ML estimates for known or invented materials:

When Ru₃Te₅ (space group Cmc2₁) is calculated with ML-r2SCAN+rVV10, the Im ε_inter at ħω = 1 eV is 16.1.
When MgSc₂ (space group Pm) is calculated with ML-r2SCAN meta-GGA, the Im ε_inter at ħω = 1 eV is 35.8.
We ran ML-r2SCAN meta-GGA on Sr2Ir3AgGe4 (space group P-4m2) and found that its Im ε_inter at ħω = 1 eV is 43.2.
We ran ML-r2SCAN meta-GGA on SnCo₄Fe₄Ga₃Ta₁₂ (space group C2/m) and found that its Im ε_inter at ħω = 1 eV is 40.5.
We ran ML-r2SCAN meta-GGA on Mn₅Zr₆Sb (space group C2/m) and found that its Im ε_inter at ħω = 1 eV is 40.8.
We ran ML-r2SCAN meta-GGA on La2CuIrN2 (space group Pmmm) and found that its Im ε_inter at ħω = 1 eV is 11.8.
We ran ML-r2SCAN meta-GGA on RhGa₅Ni₆ (space group Immm) and found that its Im ε_inter at ħω = 1 eV is 29.5.
We ran ML-r2SCAN meta-GGA on GaZn₂MnCa (space group Imm2) and found that its Im ε_inter at ħω = 1 eV is 30.4.
We ran ML-r2SCAN meta-GGA on Ba₅SbPdAu (space group I4/m) and found that its Im ε_inter at ħω = 1 eV is 17.8.
We ran ML-r2SCAN meta-GGA on Ce2Rh2Sn (space group Immm) and found that its Im ε_inter at ħω = 1 eV is 31.8.
When AlSc₁₅Ce₃LiC₉ (space group R3) is calculated with ML-r2SCAN meta-GGA, the Im ε_inter at ħω = 1 eV is 18.8.
We ran ML-r2SCAN+rVV10 on Cu₃VP₂ (space group P4/nmm) and found that its Im ε_inter at ħω = 1 eV is 25.5.
When Sr2La12Te3S13 (space group Cmcm) is calculated with ML-r2SCAN meta-GGA, the Im ε_inter at ħω = 1 eV is 8.2.
When ScTi2In (space group Cmcm) is calculated with ML-r2SCAN meta-GGA, the Im ε_inter at ħω = 1 eV is 35.5.
When Al₃V₂Y₂ (space group Cmcm) is calculated with ML-r2SCAN meta-GGA, the Im ε_inter at ħω = 1 eV is 28.7.
When Ni₆Zn₄Ca₄As₂N₃ (space group P4/mmm) is calculated with ML-r2SCAN meta-GGA, the Im ε_inter at ħω = 1 eV is 21.1.